Estimated by a model fitted to DFT

crystal; method; remark; work of separation [J/m²]
Hf(0001) on TiO2-ended BaTiO3(001) (cubic perovskite structure); ML-predicted r²SCAN+rVV10; this method failed a lab check: a work of adhesion's change between two substrates; 3.3
P-31m Ta2N (0001) grown on P63/mmc V2GaC (0001); ML-predicted r²SCAN+rVV10; -; 6.64
P63/mmc Mo2GaC(0001) on C2/m As2Te3(100); ML-predicted r²SCAN+rVV10; this method failed a lab check: work of separation; 3.22
Fm-3m Co (111) grown on Fmmm Cs2P3 (111); ML-predicted r²SCAN+rVV10; this method failed a lab check: work of separation; 1.35
I4/mcm CoSn2 (110) grown on Fm-3m YB12 (110); ML-predicted r²SCAN+rVV10; -; 2.44
Fm-3m AcH2(111) on Pm-3m HoTl(110); ML-predicted r²SCAN+rVV10; -; 1.49
Cmcm FeAl6 (001) grown on R-3m Ti5Al2C3 (0001); ML-predicted r²SCAN+rVV10; -; 3.85
Cmcm BaPd(010) on Pbam Ca2SnO4(101); ML-predicted r²SCAN+rVV10; this method failed a lab check: work of separation; 0.85
Pm-3m YbHg (111) grown on Fm-3m NiSi2 (111); ML-predicted r²SCAN+rVV10; -; 2.04
Pm-3m LiTl(110) on Fm-3m NdSb(100); ML-predicted r²SCAN+rVV10; -; 0.84
I4/mcm Mo5Si3 (110) grown on Pbcn V2C (010); ML-predicted r²SCAN+rVV10; -; 5
Pm-3m RbMnF3(100) on P-4m2 AlInAs2(100) [zincblende (110)]; ML-predicted r²SCAN+rVV10; -; 1.13
Pm-3m LaSn3(100) on Fm-3m HoN(100); ML-predicted r²SCAN+rVV10; this method failed a lab check: work of separation; 1.48
P63mc MoN (10-10) grown on Im-3m Cr (100); ML-predicted r²SCAN+rVV10; -; 3.87
Im-3m Mo (110) grown on Pbcn Rh2S3 (001); ML-predicted r²SCAN+rVV10; this method failed a lab check: work of separation; 3.33
Pnnm Pd2B (010) grown on P42/mnm RuO2 (110); ML-predicted r²SCAN+rVV10; -; 2.46
R-3 ZnPtF6 (01-12) grown on Pcca BiGaO3 (100); ML-predicted r²SCAN+rVV10; -; 0.67
Pbcn W2C (101) grown on Fm-3m DyH2 (111); ML-predicted r²SCAN+rVV10; -; 3.04
P63/mmc Hf2S (0001) grown on I41/amd YSi2 (001); ML-predicted r²SCAN+rVV10; -; 3.79
Pm-3m SrTl(111) on R-3 ZnSnF6(01-12); ML-predicted r²SCAN+rVV10; this method failed a lab check: work of separation; 2.77
R-3m SrCN2(01-12) on Pnma Bi2S3(100); ML-predicted r²SCAN+rVV10; -; 0.46
P63/mcm Sc5Ge3(10-10) on Cmcm TaB(010); ML-predicted r²SCAN+rVV10; -; 3.95
Cmcm ZrSi2 (021) grown on Fm-3m CoO (100); ML-predicted r²SCAN+rVV10; this method failed a lab check: work of separation; 1.31
Ce (111) on β-NaFeO2-structured LiGaO2 (100); ML-predicted r²SCAN+rVV10; this method failed a lab check: a work of adhesion's change between two substrates; 2.38
Cmcm ZrTe5 (010) grown on P63mc CdBr2 (0001) [4H polytype]; ML-predicted r²SCAN+rVV10; this method failed a lab check: work of separation; 0.18
Pm-3m TlBr (110) grown on Fd-3m Lu2Ti2O7 (110); ML-predicted r²SCAN+rVV10; -; 0.51
I4/mmm Pt2Si(101) on Cmcm TiSi2(021); ML-predicted r²SCAN+rVV10; -; 2.79
Fm-3m Ca (111) grown on R3m MoS2 (0001); ML-predicted r²SCAN+rVV10; this method failed a lab check: work of separation; 1.4
Cmcm HfGe2 (010) grown on Pm-3n V3Si (100); ML-predicted r²SCAN+rVV10; -; 3.35
Pnnm CuSe2 (010) grown on F-43m CuI (110); ML-predicted r²SCAN+rVV10; this method failed a lab check: work of separation; 0.37
Cmcm TaB (001) grown on Fm-3m NiO (100); ML-predicted r²SCAN+rVV10; this method failed a lab check: work of separation; 2.29
I41/a SrMoO4 (001) grown on Pna21 ZnGeN2 (010); ML-predicted r²SCAN+rVV10; -; 1.62